Zn-site Al in Zn5SrO6 (space group C2/m) (Δμ at the growth limit of lowest defect ΔH_f) was studied in ML-r2SCAN with HSE06 band edges (remark: further charges may be stable), where its formation energy (charge +1, Fermi level at VBM) equals -2.14 eV.
In-site Ga in In2SrSiAs4 (space group I-42m) (Δμ at the growth limit of lowest defect ΔH_f) was studied in ML-r2SCAN+rVV10 with HSE06 band edges (remark: further charges may be stable), where its formation energy (charge +1, Fermi level at VBM) equals 0.66 eV.
Ge-site Sb in ordered BeGeAs0.5P1.5 (space group C2) (Δμ at the growth limit of lowest defect ΔH_f) was studied in ML-r2SCAN with HSE06 band edges (remark: further charges may be stable), where its formation energy (charge +1, Fermi level at VBM) equals 0.47 eV.
Within ML-r2SCAN+rVV10 with HSE06 band edges, Sn on Sr's site in SrLaSbTe (space group R3m) (in the growth that favours it most) (remark: further charges may be stable) is found to have a formation energy (charge +1, Fermi level at VBM) of 1.30 eV.